Cu1 Nb3 Ru2 (P4/mmm) by ML-DFT (r2SCAN) → formation energy -0.15 eV/atom
Bi1 Ir2 P1 (P2<sub>1</sub>/c) by ML-hybrid DFT (HSE06) → estimated electronic band gap 0.00 eV
Cu2 Fe4 Ho2 Pd1 Sn1 (Cmmm), (110) face by ML-DFT (r2SCAN) → work function 3.56 eV
melt-quenched amorphous 59HfO<sub>2</sub>–30GeO<sub>2</sub>–11SiO<sub>2</sub> (mol%) by ML-r2SCAN+rVV10 (remark: a learned potential made the glass) → mass density (ρ) 6.96 g/cm3
a-SiO<sub>2</sub>/(Ta,Sr)O<sub>x</sub>/a-HfO<sub>2</sub> (Ta:Sr = 75:25 in the interlayer) by ML-DFT (r2SCAN) (remark: a learned potential made the glass; this method failed a lab check; the HfO2 is largely crystalline) → change in threshold voltage -0.440 V
amorphous S41Sc35Al24 oxynitride with 8% N by an ML model of a learned potential → mass density (ρ) 3.21 g/cm3
AuPb<sub>2</sub> contact on CdTe(001) by ML-r2SCAN with HSE06 band edges (remark: this method failed a lab check) → electron injection barrier 0.35 eV
RaHg3F6 (Cmmm) by ML-DFT (r2SCAN) → estimated electronic band gap 1.89 eV
F-43m GaSb(110) on R-3m Ge4As2Te7(0001) by ML-r2SCAN+rVV10 with HSE06 band edges → barrier height for holes going from GaSb to Ge<sub>4</sub>As<sub>2</sub>Te<sub>7</sub> 0.05 eV
Cl6 Ga1 Rh1 (C2) by ML-r2SCAN+rVV10 → estimated electronic band gap 2.21 eV
film of LaRu<sub>2</sub>(111) on YB<sub>6</sub>(111) by ML-r2SCAN+rVV10 (remark: this method failed a lab check) → work of separation 2.43 J m⁻²
F6 Hg1 Na2 (Pnnm) by ML-DFT (r2SCAN) → static dielectric constant 5.46
Mg1 Ni27 Si26 (Pm-3m) by ML-DFT (r2SCAN) → incompressibility 184 GPa
YNiAl2 (Cmcm) by ML-DFT (r2SCAN) → free-carrier plasma frequency 3.95 eV
Sr2La4NiTe3Ir2 (R-3m) by ML-PBEsol+SOC → electrical resistivity at 300 K 86 micro-ohm cm
Bi1 K1 Mg1 (Pnma) by ML-r2SCAN, quasi-harmonic to first order → mean linear thermal expansion coefficient at 300 K from r2SCAN 22.5 ppm/K
CrMn on amorphous Al2O3 with 2 O/nm² between them by ML-DFT (r2SCAN) (remark: a learned potential made the glass; this method failed a lab check) → effective work function (EWF) 4.37 eV
Ba1 Ga4 O7 (Pmn2<sub>1</sub>), La-for-Ba substitution by ML-hybrid DFT (HSE06) (remark: further charges may be stable) → charge-state transition level (+/0) referenced to the VBM 4.56 eV
fergusonite samarium orthoniobate, N interstitial by an ML model of the study of a defect (r2SCAN, against HSE06's band edges) (remark: further charges may be stable) → ΔH<sub>f</sub> of the defect at E<sub>F</sub> = E<sub>VBM</sub> + E<sub>g</sub>/2 in its most favorable growth limit 5.13 eV
HfSi(001)/BaAgP(10-10) contact by ML-r2SCAN+rVV10 with HSE06 band edges (remark: this method failed a lab check) → electron injection barrier 0.53 eV
melt-quenched amorphous 56.2Ga<sub>2</sub>O<sub>3</sub>–43.8TiO<sub>2</sub> (mol%) by ML-hybrid DFT (HSE06) (remark: a learned potential made the glass) → estimated band gap E<sub>g</sub> including band-tail states 4.29 eV
K3 Sb1 Se3 (P2<sub>1</sub>3) by ML-r2SCAN+rVV10 → CBM effective mass 4.2 mₑ
amorphous La61Ir39 oxynitride with 32% N by ML-r2SCAN+rVV10 (remark: a learned potential made the glass) → Young's modulus E 78 GPa
Br3 Cu2 Rb1 (Cmcm), (010) face by ML-r2SCAN+rVV10 → ionization potential 4.65 eV
Li4Ca3Si2N6 (C2/m), (010) surface by ML-DFT (r2SCAN) → ionization potential 2.92 eV
Al1 In2 P3 (I-4m2) by ML-DFT (r2SCAN) → estimated electronic band gap 1.76 eV
melt-quenched amorphous 50.7SiO<sub>2</sub>–21.6Ta<sub>2</sub>O<sub>5</sub>–20.9Y<sub>2</sub>O<sub>3</sub>–6.7Al<sub>2</sub>O<sub>3</sub> (mol%) by an ML model of a learned potential → mass density (ρ) 4.86 g/cm3
amorphous Hf64N26La10 oxide by ML-r2SCAN+rVV10 (remark: a learned potential made the glass) → formation energy per atom -3.32 eV/atom
GaN (Fm-3m), interstitial N by ML-r2SCAN with HSE06 band edges (remark: further charges may be stable) → charge-state transition level (0/−) referenced to the VBM 1.56 eV
amorphous Zr64Se19Bi17 oxide by ML-r2SCAN+rVV10 (remark: a learned potential made the glass) → Young's modulus E 91 GPa
Bi17 Ga6 Lu1 O36 (P1) by ML-r2SCANh → estimated electronic band gap 3.65 eV
Ca16 Pt1 S15 (Im-3m) by ML-DFT (r2SCAN) → formation energy -2.33 eV/atom